Surrogate-model predictions

Crystal & Method & Remark & Work of separation [J/m²] \\
\hline
tetragonal Ni3P(110)/orthorhombic V2B3(111) & ML-predicted r²SCAN+rVV10 & - & 3.6 \\
anti-ThCr2Si2-type Gd2BiO2(001)/tetragonal W2B(001) & ML-predicted r²SCAN+rVV10 & - & 3.8 \\
cubic CoSi2(111)/rhombohedral AgScO2(11-20) & ML-predicted r²SCAN+rVV10 & this method failed a lab check: work of separation & 1.7 \\
cubic FeRh(100)/rhombohedral Ga2O3(0001) & ML-predicted r²SCAN+rVV10 & this method failed a lab check: work of separation & 2.6 \\
tetragonal WSi2(001)/monoclinic CuNbO3(110) & ML-predicted r²SCAN+rVV10 & this method failed a lab check: work of separation & 2 \\
tetragonal Cu2HgGeS4(001)/tetragonal Cu2CdSnS4(001) & ML-predicted r²SCAN+rVV10 & - & 0.5 \\
rhombohedral KLaO2(10-14)/rhombohedral KSmS2(10-14) & ML-predicted r²SCAN+rVV10 & - & 0.6 \\
Pb(001) deposited on PtSi(210) & ML-predicted r²SCAN+rVV10 & this method has passed no lab check, and failed one on pairs that react & 1.4 \\
B2 ThTe(110)/orthorhombic perovskite YScO3(001) & ML-predicted r²SCAN+rVV10 & this method failed a lab check: work of separation & 1.9 \\